Estimated by a model fitted to DFT

[ML-estimated r²SCAN+rVV10] ZrGe(001) [Pnma]/AgScSe2(0001) [P-3m1] junction (remark: this method failed a lab check: work of separation): W_sep = 1.76 J/m²
[ML-estimated r²SCAN+rVV10] Ca4As2O(001) [I4/mmm]/Si3Ge(110) [P-4m2] [diamond structure (100)] junction: W_sep = 1.05 J/m²
[ML-estimated r²SCAN+rVV10] TbZn(111) [Pm-3m]/SrCaGe(100) [Pnma] junction (remark: this method failed a lab check: work of separation): W_sep = 1.61 J/m²
[ML-estimated r²SCAN+rVV10] P63/mmc Mg(0001) on P21/c Ba2Bi2O5(011) (remark: this method failed a lab check: work of separation): W_sep = 0.77 J/m²
[ML-estimated r²SCAN+rVV10] Pm-3m Sc3InN(100) on P-3m1 TiSe2(0001): W_sep = 1.87 J/m²
[ML-estimated r²SCAN+rVV10] TaB(010) [Cmcm]/CaCl2(010) [Pnnm] junction (remark: this method failed a lab check: work of separation): W_sep = 0.88 J/m²
[ML-estimated r²SCAN+rVV10] Ho(0001) [P63/mmc]/Sr2Ge(001) [Pnma] junction (remark: this method failed a lab check: work of separation): W_sep = 1.38 J/m²
[ML-estimated r²SCAN+rVV10] MgB2(10-11) [P6/mmm]/W2B(101) [I4/mcm] junction: W_sep = 3.99 J/m²